Estimates for ideal, clean interfaces

We ran ML-estimated r2SCAN+rVV10 on HoTl(110)/rhombohedral Ga2O3(01-12) (remark: this method failed a lab check: work of separation) and found that its work of separation is 2.17 J/m².
We ran ML-estimated r2SCAN+rVV10 on hexagonal Co(0001)/Na3OCl(110) (remark: this method failed a lab check: work of separation) and found that its work of separation is 0.6 J/m².